Machine-learning estimates, not calculations

[ML-predicted r²SCAN+rVV10] MoSe2(0001) (P6_3/mmc)/PbSe(110) (Fm-3m): interfacial work of separation = 0.4 J/m^2
[ML-predicted r²SCAN+rVV10] P4/mmm Sr2Nb5O9(001) on Pm-3m Cu3Au(100): interfacial work of separation = 1.4 J/m^2
[ML-predicted r²SCAN+rVV10] KF(100) (Fm-3m)/SrS(100) (Fm-3m): interfacial work of separation = 0.4 J/m^2
[ML-predicted r²SCAN+rVV10] RbBr(100) (Fm-3m)/BaCl2(100) (Pnma): interfacial work of separation = 0.3 J/m^2